Machine-learning estimates, not calculations

YbIn(111) (Pm$\bar{3}$m)/TiIr$_{3}$(100) (Pm$\bar{3}$m) junction
functional: ML-estimated r2SCAN+rVV10
work of separation (WoS): 3.54 J m-2

Fd-3m MgRh2O4(110) on P42/mnm MgH2(100)
functional: ML-estimated r2SCAN+rVV10
work of separation (WoS): 2.78 J m-2

Pd$_{2}$Si(10$\bar{1}$0) (P$\bar{6}$2m)/Pd(111) (Fm$\bar{3}$m) junction
functional: ML-estimated r2SCAN+rVV10
work of separation (WoS): 3.69 J m-2

Au(001)/Ti$_{2}$N(101) interface
functional: ML-estimated r2SCAN+rVV10
remark: this method has passed no lab check, and failed one on pairs that react
interfacial cleavage energy: 3.2 J m-2

R-3m Bi3Se4(0001) on Pm-3m VTc(110)
functional: ML-estimated r2SCAN+rVV10
work of separation (WoS): 2.58 J m-2

P-3m1 Co2AlSi2(01-11) on Fd-3m Si(100)
functional: ML-estimated r2SCAN+rVV10
remark: this method failed a lab check: work of separation
work of separation (WoS): 2.52 J m-2

Sn(110) (I4$_{1}$/amd)/Bi$_{2}$Sn$_{2}$O$_{7}$(110) (Fd$\bar{3}$m) junction
functional: ML-estimated r2SCAN+rVV10
remark: this method failed a lab check: work of separation
work of separation (WoS): 0.69 J m-2

Pm-3m NdHg(111) on Fm-3m Co(111)
functional: ML-estimated r2SCAN+rVV10
work of separation (WoS): 2.79 J m-2